Values estimated by a neural network for possibly hypothetical materials

ML-r2SCAN meta-GGA gives a V2C contact to Si(110), with segregated F an interface energy of 0.1 J/m².

ML-r2SCAN meta-GGA predicts that YPd3 on BP(110) has an interface energy of 1.3 J/m².

ML-r2SCAN meta-GGA gives a VN contact to diamond(001) an interface energy of 3.6 J/m².

ML-r2SCAN meta-GGA gives an Yb3Si5 contact to diamond(001) an interface energy of 4.2 J/m².

ML-r2SCAN meta-GGA gives Sc3Si5 on AlSb(110) an interface energy of 0.5 J/m².

ML-r2SCAN meta-GGA gives a TiB2 contact to c-BN(110) an interface energy of 4.1 J/m².

ML-r2SCAN meta-GGA gives a ZrC contact to ZnS(110) an interface energy of 0.0 J/m².

ML-r2SCAN meta-GGA predicts that a Zr5Ge3 contact to Cd2SeTe(001) has an interface energy of -0.2 J/m².

ML-r2SCAN meta-GGA gives a ScIr contact to Ga2AsSb(110) an interface energy of 0.5 J/m².

ML-r2SCAN meta-GGA gives a ScGa2 contact to InGaAs2(001) an interface energy of 0.3 J/m².

ML-r2SCAN meta-GGA predicts that a Fe contact to 3C-SiC(110) has an interface energy of 4.2 J/m².

ML-r2SCAN meta-GGA gives a Nb2AlC contact to BeTe(110) an interface energy of 0.7 J/m².

ML-r2SCAN meta-GGA predicts that Pt3Sn on InAs(001) has an interface energy of 0.4 J/m².

ML-r2SCAN meta-GGA predicts that a ScRu contact to diamond(110) has an interface energy of 3.1 J/m².

ML-r2SCAN meta-GGA predicts that YIr2 on BeTe(001) has an interface energy of 0.4 J/m².

ML-r2SCAN meta-GGA predicts that ZrC on O-terminated diamond(111) has an interface energy of -4.9 J/m².